Approximate values: calculated results with some random noise added.

Question: For a TiS3(001)/HfO2(001) (Pbca) heterostructure, what is the Ev(TiS3) - Ev(HfO2) in approximate r2SCAN+rVV10 with HSE06 band edges? Answer: 2.92 eV.
The approximate r2SCAN+rVV10 with HSE06 band edges result for the Ev(La2SiO5) - Ev(CsBr) of a La2SiO5(100)/CsBr(110) heterostructure is about 0.26 eV.
For reference, the approximate r2SCAN+rVV10 with HSE06 band edges Ev(SiO2) - Ev(CdUO4) for I-42d SiO2(001) on Cmmm CdUO4(010) is -1.3 eV.
When a SnTe(110)/Cu3TaSe4(110) heterostructure is treated with approximate r2SCAN+rVV10 with HSE06 band edges, the Ev(SnTe) - Ev(Cu3TaSe4) is about 0.95 eV.
Going by approximate r2SCAN+rVV10 with HSE06 band edges, the Ev(BN) - Ev(Pb3O4) for P63/mmc BN(0001) on Pbam Pb3O4(110) should be about -1.94 eV.
For a RbLuSe2(0001)/CuInSe2(101) heterostructure, the approximate r2SCAN+rVV10 with HSE06 band edges Ev(RbLuSe2) - Ev(CuInSe2) is about 1.12 eV.
This section concerns P-3m1 Ag2BaS2(0001) on Pm-3m SrTiO3(110), whose Ev(Ag2BaS2) - Ev(SrTiO3) in approximate r2SCAN+rVV10 with HSE06 band edges is about 1.60 eV.
In this work, the Ev(PbSe) - Ev(CaCl2) for a PbSe(100)/CaCl2(010) heterostructure at the approximate r2SCAN+rVV10 with HSE06 band edges level is about 3.80 eV.
With exchange and correlation described by approximate r2SCAN+rVV10 with HSE06 band edges, the Ev(SrCN2) - Ev(ScAlN2) for R-3m SrCN2(01-12) on Pmc21 ScAlN2(110) [wurtzite (10-10)] is about -0.7 eV.
